Surrogate-model predictions

Task: estimate the surrogate HSE06 result for fluorine on the oxygen site next to a Fe_i interstitial in monoclinic HfO2 (P21/c).
Answer: complex binding energy, F_O(+1) + Fe_i(+3) → F_O–Fe_i(+4) -0.66 eV

Q: What does ML-estimated HSE06 give for a complex of the O monovacancy and substitutional Mo on the Ga site at nearest-neighbour separation in monoclinic Ga2O3?
A: The defect-pair binding energy for Mo_Ga(+2) + v_O(+2) → Mo_Ga–v_O(+4) is -1.22 eV.

Q: What does estimated HSE06 give for a complex of a single Na atom replacing Ga and As occupying one N site at nearest-neighbour separation in wurtzite GaN (P63mc)?
A: The binding energy (positive if they attract) (between neutral defects) is 1.5 eV.

Q: What does ML-estimated HSE06 give for interstitial Be and N substituting for C side by side in 4H-SiC?
A: The Fermi-level-dependent binding energy at the conduction band's bottom is 0.42 eV.